Output of a DFT surrogate for materials that may not exist

crystal, space group, system, theory, remark, result
Fm3̄m Au(100) deposited on F4̄3m YPtSb(100), -, -, ML-r2SCAN+rVV10 with HSE06 band edges, this method failed a lab check, electron barrier 0.70 eV
film of Ti(0001) on LaInO₃(010) (orthorhombic perovskite structure), -, -, ML-r2SCAN+rVV10 with HSE06 band edges, -, electron barrier 0.93 eV
Nd₃Te₄(114) slab, "I4/mmm, tetragonal", -, ML-RPBE, -, adsorption energy of N by RPBE 0.62 eV
Mn₃N, "I4̄, tetragonal", -, ML-DFT (PBEsol), -, phonon-limited resistivity at 300 K 181 μΩ cm
MgIn(112̄2) slab, "P6₃/mmc, hexagonal", -, ML-RPBE, -, adsorption energy of H by RPBE 0.18 eV
Hf₃RuP₄, "Immm, orthorhombic", "ruthenium–hafnium anti-site defect pair, charge: 0", ML-r2SCAN meta-GGA, -, energy to exchange two nearby atoms 2.12 eV
RbBaPSe4, P21/m, -, ML-r2SCAN+rVV10, -, mean electron mass 0.70 m_e
C₁₈H₂₄N₂O₄Pd, "P1̄, triclinic", -, ML-r2SCAN+rVV10, -, mean electron mass 9.9 m_e
Ti₃Sn₇O₂₀, "Cmmm, orthorhombic", -, an ML model of an optimally tuned hybrid with spin-orbit coupling, -, predicted band gap 4.25 eV
GaFe₂IrSe₃O₃, "C2/c, monoclinic", -, ML-r2SCAN+U+rVV10, -, energy of formation -0.92 eV/atom
Zn₄TeSe₃, "Pmm2, orthorhombic", "lithium substituting for zinc (Li_{Zn}), in the growth environment that most promotes this defect", ML-r2SCAN+rVV10 with HSE06 band edges, further charges may be stable, formation energy with Fermi level in mid gap 0.01 eV
Na₂Zr₇CI₁₈, "R3̄, rhombohedral", -, ML-HSE06 hybrid DFT, -, predicted band gap 0.90 eV
Ti₃GaC, "P4/mbm, tetragonal", -, ML-r2SCAN meta-GGA, -, shear modulus 104 GPa
"Fm3̄m LaS(100) deposited on I4/mmm Bi₂O₂Te(103), fit 2", -, -, ML-r2SCAN+rVV10 with HSE06 band edges, this method failed a lab check, electron barrier -0.67 eV
Pd3Sn on c-BN(110), -, -, ML-r2SCAN with HSE06 band edges, this method failed a lab check, electron barrier 2.54 eV
SbH3SO4F6, P-1, F on S's site, ML-HSE06 hybrid DFT, further charges may be stable, transition level above valence band (0/-1) 3.36 eV